ML estimates for real and hypothetical materials (not simulated directly):

With ML-r2SCAN+rVV10, we obtain for IrO2(110) on a ZrGe2(001) substrate a work function of IrO2 minus that of ZrGe2 of 1.83 eV.

Calculations on TaRu(101) on a Pd3Sn(100) substrate with ML-r2SCAN+rVV10 yield a work function of TaRu minus that of Pd3Sn of -0.27 eV.

Calculations on Fm-3m Ca(111) on Pm-3m LaPd3(110) with ML-r2SCAN+rVV10 yield a work function of Ca minus that of LaPd3 of -1.08 eV.

Calculations on Co2FeSi(110) on a RhTe(10-10) substrate with ML-r2SCAN+rVV10 yield a work function of Co2FeSi minus that of RhTe of 0.14 eV.

With ML-r2SCAN+rVV10, we obtain for Pt(111) on a PdGe(101) substrate, fit 3 a work function of Pt minus that of PdGe of 1.01 eV.

Calculations on Ti2Se(100) on a Pd2Si(10-10) substrate with ML-r2SCAN+rVV10 yield a work function of Ti2Se minus that of Pd2Si of -0.81 eV.

With ML-r2SCAN+rVV10, we obtain for WN(10-12) on a WC(10-10) substrate a work function of WN minus that of WC of -1.13 eV.

With ML-r2SCAN+rVV10, we obtain for Ta5Ge3(101) on a NiGe(011) substrate a work function of Ta5Ge3 minus that of NiGe of -0.71 eV.

With ML-r2SCAN+rVV10, we obtain for K(110) on a TiRe(110) substrate, fit 3 a work function of K minus that of TiRe of -2.37 eV.

Calculations on CuAl2(211) on a PaIr3(111) substrate, fit 2 with ML-r2SCAN+rVV10 yield a work function of CuAl2 minus that of PaIr3 of -0.05 eV.

With ML-r2SCAN+rVV10, we obtain for In(101) on a ZrGe2(021) substrate a work function of In minus that of ZrGe2 of -0.81 eV.

With ML-r2SCAN+rVV10, we obtain for Tc(0001) on a ZrSi2(021) substrate, fit 2 a work function of Tc minus that of ZrSi2 of -0.05 eV.

Calculations on Li(100) on a Rh(111) substrate with ML-r2SCAN+rVV10 yield a work function of Li minus that of Rh of -2.23 eV.

With ML-r2SCAN+rVV10, we obtain for Sn(110) on a ZrB12(100) substrate a work function of Sn minus that of ZrB12 of -0.06 eV.

With ML-r2SCAN+rVV10, we obtain for MnAs(10-11) on a Ru(10-11) substrate, fit 4 a work function of MnAs minus that of Ru of -1.30 eV.

Calculations on Pmmn CuTe(001) on Fm-3m Cu(111), fit 2 with ML-r2SCAN+rVV10 yield a work function of CuTe minus that of Cu of -0.31 eV.

With ML-r2SCAN+rVV10, we obtain for Zr(0001) on a Na(110) substrate, fit 3 a work function of Zr minus that of Na of 1.48 eV.

With ML-r2SCAN+rVV10, we obtain for Pm-3m SrMg(110) on Fddd TiGe2(111) a work function of SrMg minus that of TiGe2 of -1.53 eV.

Calculations on P-6m2 ZrTe(10-10) on Pmn21 WTe2(001) with ML-r2SCAN+rVV10 yield a work function of ZrTe minus that of WTe2 of 0.13 eV.

Calculations on Ni3Se2(10-11) on a Cu(100) substrate, fit 4 with ML-r2SCAN+rVV10 yield a work function of Ni3Se2 minus that of Cu of -0.02 eV.

With ML-r2SCAN+rVV10, we obtain for Im-3m Li(100) on Fd-3m NdPt2(100), fit 3 a work function of Li minus that of NdPt2 of -1.20 eV.

With ML-r2SCAN+rVV10, we obtain for TbTe(100) on a Ta2B(211) substrate a work function of TbTe minus that of Ta2B of -1.40 eV.

With ML-r2SCAN+rVV10, we obtain for ZrN(100) on a Ni(111) substrate a work function of ZrN minus that of Ni of -2.80 eV.

With ML-r2SCAN+rVV10, we obtain for Nb3Se4(10-10) on a MoP(10-10) substrate a work function of Nb3Se4 minus that of MoP of -1.83 eV.